Estimates for ideal, clean interfaces

At the estimated r²SCAN+rVV10 level, lead tetrafluoride (001) on lithium iodide (110) shows a work of separation of 0.78 J/m^2.